formula & symmetry & system & functional & isotopically pure lattice thermal conductivity [W/(m K)] \\
\hline
SrLaGaO4 & P212121 & at 300 K & ML-r²SCAN & 2.5 \\